{"formula": "Si0.38Al0.31Mg0.31O1.535 glass", "xc": "ML-DFT (r2SCAN)", "remark": "a learned potential made the glass", "per-atom formation energy [eV atom⁻¹]": -3.0}
{"formula": "La5AlCo2O12", "sg": "P21/c", "case": "at 300 K", "xc": "ML-DFT (r2SCAN)", "isotopically pure lattice thermal conductivity [W/m·K]": 2.9}
{"formula": "amorphous Y56Nb26Bi18 oxide", "xc": "ML-r²SCAN+rVV10", "remark": "a learned potential made the glass", "density ρ [g/cc]": 5.9}
{"formula": "Sr2LuTaO6", "sg": "C2/m", "xc": "ML-DFT (r2SCAN)", "remark": "without LO-TO splitting", "highest-frequency Γ mode without LO–TO splitting [cm⁻¹]": 827}